* amorphous Hf53La31Ta11Si5 oxide: ML-r2SCAN+rVV10 (remark: a learned potential made the glass) mass per unit volume 7.9 g/cm³
* amorphous Ge30As20Se50: ML-r2SCAN+rVV10 (remark: a learned potential made the glass) mass per unit volume 4.5 g/cm³
* amorphous 83.7BaO-8.7Al2O3-7.6Nb2O5 (mol%): ML-r2SCAN+rVV10 (remark: a learned potential made the glass) mass per unit volume 5.2 g/cm³
* amorphous La64Al31Zr5 oxide: ML-r2SCAN+rVV10 (remark: a learned potential made the glass) mass per unit volume 5.5 g/cm³
* amorphous 51.7B2O3-17.8Al2O3-30.5ZnO (mol%): ML-r2SCAN+rVV10 (remark: a learned potential made the glass) mass per unit volume 2.7 g/cm³
* amorphous Ga21S8Se71: ML-r2SCAN+rVV10 (remark: a learned potential made the glass) mass per unit volume 4.3 g/cm³
* amorphous Sn68Zr21Ga11 oxide: ML-r2SCAN+rVV10 (remark: a learned potential made the glass) mass per unit volume 6.2 g/cm³
* amorphous S65Si32La3 oxide: ML-r2SCAN+rVV10 (remark: a learned potential made the glass) mass per unit volume 2.7 g/cm³
* amorphous 70.9Ta2O5-29.1TiO2 (mol%): ML-r2SCAN+rVV10 (remark: a learned potential made the glass) mass per unit volume 7.0 g/cm³
* amorphous 26.3Al2O3-24.1In2O3-31.6SnO2-18HfO2 (mol%): ML-r2SCAN+rVV10 (remark: a learned potential made the glass) mass per unit volume 6.1 g/cm³
* amorphous 32.1La2O3-50.7ZrO2-17.2Al2O3 (mol%): ML-r2SCAN+rVV10 (remark: a learned potential made the glass) mass per unit volume 5.4 g/cm³
* amorphous 61.4ZnO-20.5In2O3-18.1GeO2 (mol%): ML-r2SCAN+rVV10 (remark: a learned potential made the glass) mass per unit volume 5.9 g/cm³
* Fe67Ni18B12Al3 amorphous alloy: ML-r²SCAN (remark: a learned potential made the glass) mass per unit volume 7.5 g/cm³
* a-As20Ag54S26: ML-r2SCAN+rVV10 (remark: a learned potential made the glass) mass per unit volume 6.8 g/cm³
* amorphous 87HfO2-11.3Ta2O5-1.7Al2O3 (mol%): ML-r2SCAN+rVV10 (remark: a learned potential made the glass) mass per unit volume 9.1 g/cm³
* amorphous 60SiO2-40GeO2 (mol%): ML-r2SCAN+rVV10 (remark: a learned potential made the glass) mass per unit volume 2.8 g/cm³
* amorphous 77Al2O3-12.4TiO2-10.6SiO2 (mol%): ML-r2SCAN+rVV10 (remark: a learned potential made the glass) mass per unit volume 3.2 g/cm³
* amorphous Co69Ti19B12: ML-r²SCAN (remark: a learned potential made the glass) mass per unit volume 7.7 g/cm³
* Fe68B21Nb11 amorphous alloy: ML-r²SCAN (remark: a learned potential made the glass) mass per unit volume 7.5 g/cm³
* amorphous 69La2O3-18Y2O3-13Al2O3 (mol%): ML-r2SCAN+rVV10 (remark: a learned potential made the glass) mass per unit volume 5.8 g/cm³
* amorphous Co52P20B11Mo17: ML-r²SCAN (remark: a learned potential made the glass) mass per unit volume 8.1 g/cm³
* a-Sb9Zr12As79: ML-r2SCAN+rVV10 (remark: a learned potential made the glass) mass per unit volume 5.3 g/cm³
* amorphous Zn50In38H12 oxide: ML-r2SCAN+rVV10 (remark: a learned potential made the glass) mass per unit volume 6.1 g/cm³
* amorphous 64ZrO2-36BaO (mol%): ML-r2SCAN+rVV10 (remark: a learned potential made the glass) mass per unit volume 5.3 g/cm³
* amorphous 53WO3-24MgO-23SiO2 (mol%): ML-r2SCAN+rVV10 (remark: a learned potential made the glass) mass per unit volume 4.7 g/cm³
* Fe85B8C7 amorphous alloy: ML-r²SCAN (remark: a learned potential made the glass) mass per unit volume 7.4 g/cm³
* a-As4Se91S5: ML-r2SCAN+rVV10 (remark: a learned potential made the glass) mass per unit volume 4.1 g/cm³
* amorphous 83SiO2-12.9Al2O3-4.1Ta2O5 (mol%): ML-r2SCAN+rVV10 (remark: a learned potential made the glass) mass per unit volume 2.7 g/cm³
* amorphous 35.9Ta2O5-59.2TiO2-4.9Nb2O5 (mol%): ML-r2SCAN+rVV10 (remark: a learned potential made the glass) mass per unit volume 6.1 g/cm³
* amorphous Si15As7Te78: ML-r2SCAN+rVV10 (remark: a learned potential made the glass) mass per unit volume 5.1 g/cm³
* a-Te37Se63: ML-r2SCAN+rVV10 (remark: a learned potential made the glass) mass per unit volume 4.9 g/cm³
* amorphous 36.9B2O3-32.6ZrO2-25.5CaO-5Y2O3 (mol%): ML-r2SCAN+rVV10 (remark: a learned potential made the glass) mass per unit volume 3.5 g/cm³